Compound & Space group & Case & Theory & Remark & Result \\
\hline
Os & P6/mmm & dilute Si impurity & ML-r²SCAN & - & heat of solution from its element 0.66 eV \\
Pnnm InS(010) on P4$_1$2$_1$2 TeO$_2$(101) & - & - & ML-r2SCAN+rVV10 with HSE06 band edges & - & valence offset (film less substrate) 1.28 eV \\
C2/m In2Ge2O7(110) on Immm K2PtS2(011) & - & - & ML-r2SCAN+rVV10 with HSE06 band edges & - & valence offset (film less substrate) -3.07 eV \\
BeZnGe$_2$N$_4$ & Pc & - & ML-r²SCAN & - & predicted band gap 3.13 eV \\
La0.5Bi0.5Al0.75Sc0.25O3/Y0.5Bi0.5GaO3 on KNbO3(001) & - & - & an ML model of a dielectric-dependent hybrid with spin–orbit coupling & this method failed a lab check & electron barrier from the first layer into the second 0.59 eV \\
Zn$_4$Rh$_3$Ge$_2$ & C2/m & - & ML-r²SCAN & - & bulk modulus 152 GPa \\
CrSrO$_4$(102) slab & Pnma & from the bulk band edges & ML-r²SCAN & - & ionization potential 7.91 eV \\
Ni$_5$CrAs & P4/mmm & - & ML-r2SCAN, quasi-harmonic to first order & - & mean linear thermal expansion at 300 K by r2SCAN 11.7 10⁻⁶/K \\
a-Zn$_{0.65}$B$_{0.35}$O$_{1.18}$ & - & - & ML-r2SCAN+rVV10 & a learned potential made the glass & Young's modulus 77 GPa \\
a-Sn$_{0.42}$Ga$_{0.39}$Te$_{0.19}$ & - & - & ML-r2SCAN+rVV10 & a learned potential made the glass & Young's modulus 49.7 GPa \\
NpPaCa$_2$O$_8$ & P2/m & Ca interstitial migration, ion charge: 2, path: the easiest & ML-r2SCAN on a learned potential's paths & - & migration barrier 0.54 eV \\
AuAlTe2 & Pm & (110) surface & ML-r2SCAN+rVV10 & - & surface energy 0.34 J/m2 \\
amorphous SiO$_2$–HfO$_2$ dielectric stack incorporating a layer of Ac–Y–O with cation fractions of 75% Ac and 25% Y & - & - & ML-r²SCAN & a learned potential made the glass; this method failed a lab check; the HfO2 is largely crystalline & threshold shift -0.562 V \\
amorphous Hf0.6La0.4O1.8 on 3C-SiC & - & - & ML-r2SCAN with hybrid band edges & a learned potential made the glass; this method failed a lab check & electron barrier 2.81 eV \\
Ga dissolved in Ag at 500 K & - & - & ML-r²SCAN & - & free energy of segregation to grain boundaries -0.19 eV \\
P2$_1$/c Co$_2$Al$_9$(001)/R$\bar{3}$m LaCuO$_2$(01$\bar{1}$2) Schottky contact & - & - & ML-r2SCAN+rVV10 with HSE06 band edges & this method failed a lab check & electron barrier 1.01 eV \\